About these data: all values are estimated by a machine-learned model of the named method and are neither calculated nor measured. Some random noise has been added.

The estimated r2SCAN segregation energy per dopant atom for the V2H (relaxed from COD 2300580)/Si(001) interface with B on the Si sublattice (remark: an idealized interface) is about -0.7 eV.
For substitutional Cl on the Si site with a single Y atom replacing Si as its nearest neighbour in silicon, we find the estimated HSE06 neutral binding energy (referenced to the two isolated neutral defects, positive if pairing is favoured) to be about 3.7 eV.
The estimated HSE06 binding energy (energy released when two neutral defects form a neutral pair) for the nearest-neighbour pair of the Sc-on-Si substitution and the Pt interstitial in SiGe is 1.9 eV.
For a single W interstitial at the interface of Si(111) with an overlayer of Cu (fcc) (remark: an idealized interface), the energy of segregation (dopant at the optimal interface site minus dopant in the semiconductor) expected from estimated r2SCAN is about -1.0 eV.
Evaluating the best-site segregation energy for the In-on-Si substitution at an interface site in the YRh/Si(111) stack (remark: an idealized interface) with estimated r2SCAN gives -1.5 eV.
The estimated r2SCAN functional places the solute segregation energy (energy with the dopant at its preferred interface site less that with it in the semiconductor) for an interface between Cu (fcc) and Si(110) containing an extra Ta atom between lattice sites (remark: an idealized interface) at about -1.7 eV.
The value we adopt for the estimated r2SCAN relaxed adhesion energy (work per area to split the interface, minimized over which surface keeps the impurity) of the Al(111)/MgF2(110) (rutile structure) interface after the addition of N at 8.8 atoms per nm² (remark: not checked against measurements) is 0.7 J/m².
The neutral-pair binding energy for the nearest-neighbour configuration of As at a site normally held by O and a single Te atom replacing O in SiO2 (P3221), according to estimated HSE06, is 0.8 eV.
We consider Li on the Zr sublattice in the first coordination shell of the S_i defect in zircon, ZrSiO4, for which the estimated HSE06 pair stabilization energy (energy saved by combining two neutral defects into a neutral complex) is about 6.48 eV.
The table lists the estimated HSE06 pair binding strength (energy by which the neutral pair lies below its separate neutral constituents) for the nearest-neighbour pair of one B atom in place of a host Zn atom and Fe at a site normally held by Ga in InGaZnO4 as 0.45 eV.
Property: binding energy (energy released when two neutral defects form a neutral pair); system: Al at an interstitial site paired with an interstitial Hf atom at nearest-neighbour distance in SiGe; estimated HSE06 value: about 1.02 eV.
Method: estimated HSE06; property: neutral-pair binding energy; structure: the nearest-neighbour configuration of a single As atom replacing O and the Se_O substitutional defect in rutile GeO2; value: 0.7 eV.
